Pr3Ta2N6 [I4/mmm, tetragonal] by ML-r²SCAN -> vibrational free energy (100 K) 55 meV/atom
CaGa4Se7 [C2/c, monoclinic] by ML-r²SCAN -> vibrational free energy (600 K) -178 meV/atom